However they are worded, all statements below give machine-learned estimates of the named method's results, not calculations or measurements. Some random noise has been added.

When interstitial Sc and Mg substituting for W side by side in bulk 2H-WS2 is treated with estimated HSE06, the neutral-state binding energy is 1.7 eV.
Question: For the Sr (fcc)/Si(111) interface with an extra Fe atom between lattice sites (remark: an idealized interface), what is the minimum segregation energy (interface minus semiconductor interior, at the most favourable site) in estimated r2SCAN? Answer: -1.8 eV.
The estimated r2SCAN prediction for the interface segregation energy of a substitutional Mg atom in the interfacial region of PtGe/Si(001) (remark: an idealized interface) is about -1.4 eV.
When the Pt-on-Ge substitution and the vanadium interstitial side by side in SiGe, ordered as zinc blende (the real alloy is random) is treated with estimated HSE06, the association energy (energy released on pairing, with all species neutral) is about 1.9 eV.
Modelling an interstitial Sc atom at the junction of ScNi2Ga and Si(001) (remark: an idealized interface) with estimated r2SCAN, one finds that the segregation energy (energy change on moving the dopant from inside the semiconductor to its most stable interface site) is about -2.2 eV.
According to estimated r2SCAN, the interfacial segregation energy (energy at the preferred interface site, taking the semiconductor interior as zero) for substitutional Ga on the Si site at the SiGe(110) face beneath a layer of ErS (relaxed from COD 1527342) (remark: an idealized interface) equals -0.56 eV.
For reference, the estimated r2SCAN segregation energy (dopant energy at the best interface site minus that inside the semiconductor) for the RhGe/Si(001) interface with the Cu_i defect (remark: an idealized interface) is about -1.65 eV.
What does estimated HSE06 give for the binding energy (separated minus paired, all defects neutral) of the 1NN complex of interstitial Al with the Pt-on-In substitution in InP (F-43m)? about 1.5 eV.
When Au(001) on ScB2(10-11) (aluminium diboride structure) with an amount of H equivalent to 0.50 ML trapped beneath the film (remark: this method has passed no lab check, and failed one on pairs that react) is treated with estimated r2SCAN+rVV10, the relaxed film-substrate work of separation is 1.57 J/m2.
Method: estimated HSE06; property: interstitial detachment energy (cost of moving the added interstitial far from the cluster, all species neutral); structure: one Ag atom in an interstitial position attached to a vacancy whose nearest neighbours include three As in Ge; value: 3.4 eV.
The table lists the estimated HSE06 binding energy for the Co interstitial directly beside the Al_i defect in β-Ga2O3 (remark: all defects neutral) as -0.1 eV.
Estimated r2SCAN puts the interface segregation energy for an interstitial Ti atom at the buried interface of CuAl-covered Si(001) (remark: an idealized interface) at -1.7 eV.
